SrFeP4O12 (C2/c)
functional: ML-r2SCAN+U
modulus of elasticity in shear: 29.2 GPa

ZrYOx glass (Zr:Y = 51:49)
functional: ML-r2SCAN+rVV10
remark: a learned potential made the glass
tensile modulus: 128 GPa

InAl2P3 (Cc), Si on Al's site, in the growth that favours it most
functional: ML-r2SCAN with HSE06 band edges
remark: further charges may be stable
formation energy ΔEf with the Fermi level at the center of the bandgap: 0.04 eV

P21/m HfTe3(001)/P-4m2 InGaP2(001) [zincblende (100)] stack
functional: ML-r2SCAN+rVV10 with HSE06 band edges
remark: this method failed a lab check
electron barrier height: 1.75 eV

Si0.6Zr0.4O1.22N0.52/SiGe heterojunction
functional: ML-r2SCAN with hybrid band edges
remark: a learned potential made the glass; this method failed a lab check
CBO (Si0.6Zr0.4O1.22N0.52 relative to SiGe): 1.80 eV

Ho3Cr3Te2SO18 (P-31c), at 300 kelvin
functional: ML-r2SCAN+U
phonon thermal conductivity of the isotopically pure crystal: 6.9 W m⁻¹ K⁻¹

P63/mmc Be(0001)/R-3m RbLuSe2(10-14) stack
functional: ML-r2SCAN+rVV10 with HSE06 band edges
remark: this method failed a lab check
electron barrier height: 1.50 eV

In0.125Al0.5Ga0.375As/GaAs1−xPx (x = 0.75) heterostructure on InP(001)
functional: ML-HSE06+SOC
remark: this method failed a lab check
valence-band edge of In0.125Al0.5Ga0.375As above that of GaAs0.25P0.75: -0.17 eV

Pca21 ZrO2(110) on Pna21 BiInO3(010)
functional: ML-r2SCAN+rVV10 with HSE06 band edges
valence-band edge of ZrO2 above that of BiInO3: -0.91 eV

CuNiAs2O7 (C2)
functional: ML-HSE06
estimated Eg: 3.54 eV

AlCrO3 (R3c)
functional: ML-r2SCAN+U, with HSE06's ε∞
static dielectric constant κ: 10.5

Ga2GeS(110) surface (I-42d)
functional: an ML model of the study of adsorption in HSE06 (starting from r2SCAN's structures)
adsorption energy E_ads of H at the HSE06 level: 0.16 eV

Ge–Sb–Te–Se glass (28 at.% Ge, 17 at.% Sb, 31 at.% Te and 24 at.% Se)
functional: ML-r2SCAN with HSE06's shift
remark: a learned potential made the glass; this method failed a lab check
estimated Tauc bandgap Eg: 0.72 eV

Ti2SnO6(001) surface (P-421m)
functional: an ML model of the study of adsorption in HSE06+D4 (starting from r2SCAN's structures)
E_ads(N) from HSE06+D4: 2.76 eV

R-3c IrF3(01-12) on Pm-3m BaSnO3(100), fit 2
functional: ML-r2SCAN+rVV10 with HSE06 band edges
valence-band edge of IrF3 above that of BaSnO3: 0.96 eV

Na4Ag2SnCl8 (I4/mmm)
functional: ML-r2SCAN+rVV10
effective mass of a hole (m*h): 0.67 m_0

LuHfSiOx glass (Lu:Hf:Si = 49:45:6)
functional: ML-r2SCAN+rVV10
remark: a learned potential made the glass
mass per unit volume: 8.98 g cm⁻³

GaAs (F-43m), interstitial As
functional: ML-r2SCAN with HSE06 band edges
remark: further charges may be stable
(0/−) level relative to the valence band maximum: 0.95 eV

selenium disulfide (P21/c), bismuth substitutional on sulfur
functional: ML-r2SCAN+rVV10 with HSE06 band edges
remark: further charges may be stable
(0/−) level relative to the valence band maximum: 1.49 eV

Cs3Ho3Sn2S10 (P-43m)
functional: ML-r2SCAN+rVV10
conduction-band effective mass: 0.45 m_0

Cu2AgSe3 (Fm-3m)
functional: ML-r2SCAN+rVV10
plasma energy ħω_p: 4.45 eV

P213 FeSi(110) on a Pnma Sr2Sn(100) substrate
functional: ML-r2SCAN+rVV10
remark: this method failed a lab check
work of separation: 1.68 J/m²

Si–As–Te–Se glass (17 at.% Si, 12 at.% As, 62 at.% Te and 9 at.% Se)
functional: an ML model of a learned potential
density (d): 4.74 g cm⁻³

amorphous Si42Ru37Sc21 oxide
functional: ML-r²SCAN
remark: a learned potential made the glass
formation energy per atom (ΔEf): -2.63 eV atom⁻¹